Rough figures, taken from calculations and perturbed at random.

The approximate hybrid DFT (HSE06) value of the energy at the top of the highest solute-atom jump for diffusion of the C_N-v_N complex in wurtzite AlN (P63mc, charge state 0) is 4.3 eV.
Result for the 2D heterostructure BiITe/SnSe2, approximate r2SCAN+rVV10 with HSE06 band edges level, CBM of BiITe relative to SnSe2: 0.6 eV.
In this work, the interfacial segregation energy (Si bulk reference) for N_Ge or N_Si at the Si0.75Ge0.25/Si(110) interface (impurity sheet density 1.19×10¹⁴ cm⁻²) (remark: another sort of site lies lower; the alloy is an ordered stand-in) at the approximate DFT (r2SCAN) level is about -0.1 eV.
For the segregation energy per defect of a Σ9(114) grain boundary in Cu with substitutional S at the loose site, approximate r2SCAN (Ansatz, on a learned potential's structure, mesh ang: 32) yields about 0.01 eV.
System: monolayer ZrNCl on Pd(111) (remark: this method failed a lab check: a barrier's change between two contacts, against spectra); functional: approximate r2SCAN+rVV10 with HSE06 band edges; Schottky barrier height for electrons: 0.0 eV.
The entry for a film of LiI(100) on cubic ZrO2(111) records the approximate r2SCAN+rVV10 ideal work of separation as 0.05 J m-2.
We consider diffusion of the Zn_Be-v_Be complex in wurtzite BeO (P63mc, charge state -2), for which the approximate hybrid DFT (HSE06) migration energy for two-dimensional diffusion in the (0 0 1) plane is 1.5 eV.
